Tb₄InAsO₉ (RT): ML-estimated melting point = 1681 K
AsRh2 (RT): ML-estimated melting point = 1404 K
Er₀.₉₅Sc₀.₀₅Si₁.₆₇ (RT): ML-estimated melting point = 1860 K